Predictions of a model fitted to DFT for materials that may not exist (not calculations)

* glaserite-type V2ScK3O8: ML-DFT-r2SCAN sub-bandgap reflectance 0.086
* CrInZnSe4 in Imma: ML-r²SCAN and PBEsol+U sub-bandgap reflectance 0.284
* NdHO in F-43m: ML-DFT-HSE06 sub-bandgap reflectance 0.124
* AlLa3O6 in Cmc2_1: ML-DFT-HSE06 sub-bandgap reflectance 0.097
* VTi2Ta3Li2F30 in I4_1/a: ML-DFT-HSE06 sub-bandgap reflectance 0.0389
* TaCu3Te3S in R3m: ML-DFT-HSE06 sub-bandgap reflectance 0.212
* Mg3HgS4 in Pmn21: ML-r²SCAN and r²SCAN+rVV10 sub-bandgap reflectance 0.129
* CaSi9Sn3Ge11 in C222_1: ML-DFT-r2SCAN sub-bandgap reflectance 0.371
* Rb3Yb2Mg3Cu2I9Cl8 in P63/mmc: ML-DFT-HSE06 sub-bandgap reflectance 0.082
* NbTa9O25 in I-4: ML-DFT-HSE06 sub-bandgap reflectance 0.123
* AlLa2N3 in C2/c: ML-DFT-r2SCAN sub-bandgap reflectance 0.210
* Co2ZrHfAs2O10 in C2: ML-DFT-HSE06 sub-bandgap reflectance 0.104
* BiSc3Ac4O12 in R32: ML-DFT-HSE06 sub-bandgap reflectance 0.128
* RbScF6 in R-3: ML-DFT-HSE06 sub-bandgap reflectance 0.0342
* BaLaAgSeS2 in Cmcm: ML-r²SCAN and r²SCAN+rVV10 sub-bandgap reflectance 0.171
* FeGe2O5 in C2/c: ML-DFT-HSE06 sub-bandgap reflectance 0.101